ML-r2SCAN gives TlLuW2O8 (space group C2/c) an ε_∞ of 4.73.